## amorphous W14S66Ge20
ML-r²SCAN results
remark: a learned potential made the glass
static k value: 7.19

## Nb3Co in Pm-3n, No. 223
ML-r²SCAN results
electron-phonon resistivity at 300 K: 50 μΩ cm

## NiFe2O4 in I41/amd, No. 141
ML-r²SCAN+U and HSE06 results
ε∞: 5.21

## Sc4TiC4N in I4mm, No. 107
ML-r²SCAN results
shear elastic modulus: 123 GPa

## Mo(111)/1L-Bi2Te3 contact
ML-r²SCAN+rVV10 results
energy per unit area to separate the interface into unrelaxed slabs: 2.90 J/m²

## a-Te0.63Nb0.37O2.19
ML-r²SCAN+rVV10 results
remark: a learned potential made the glass
modulus of elasticity in tension: 55 GPa

## Ba4ZnCd3Sb4F4 in P4/nmm, No. 129
ML-r²SCAN+rVV10 results
effective mass of a hole (m*h): 0.45 m0

## CaMg8Zn3Te12 in P1, No. 1
ML-DD-r²SCANH with spin-orbit coupling results
predicted E_gap: 3.32 eV

## H solute in Ag at 700 K
ML-r²SCAN results
intergranular segregation free energy: 0.01 eV

## As4MoO12 in P1, No. 1
ML-r²SCAN+U results
electron band mass: 5.3 m0

## amorphous Mg0.7Pu0.3O1.3 on monolayer WS2
ML-r²SCAN with hybrid band edges results
remark: a learned potential made the glass; this method failed a lab check
conduction band offset ΔEc (positive if lower in WS2): 2.31 eV

## Ba2InPb3O12 in R-3m
ML-r²SCAN results
ωp: 0.73 eV